Machine-learning estimates, not calculations

When the Al_Si-V_Si pair in α-quartz SiO2 (P3221) is calculated with surrogate HSE06, the binding energy (positive if they attract) (Al_Si(-1) + v_Si(-1) → Al_Si–v_Si(-2)) is 0.69 eV.